{"formula": "CaF2(110)/tetragonal GeO2(100) junction", "xc": "ML-r2SCAN+rVV10 with HSE06 band edges", "valence band offset (CaF2 relative to GeO2) [eV]": -0.58}
{"formula": "hexagonal AlSb (aluminum antimonide)", "sg": "P6₃mc, #186", "case": "samarium substitutional on aluminum", "xc": "ML-r2SCAN+rVV10 with HSE06 band edges", "remark": "further charges may be stable; 4f levels left out", "ε(0/-) − Ev [eV]": 1.56}
{"formula": "cesium copper aluminum sulfide CsCuAl2S4", "sg": "No. 46", "xc": "ML-r2SCAN meta-GGA", "average electron effective mass [m_0]": 0.44}
{"formula": "amorphous Ti0.65Lu0.15La0.1Y0.1Ox", "xc": "ML-r2SCAN+rVV10", "remark": "a learned potential made the glass", "Young modulus [GPa]": 116}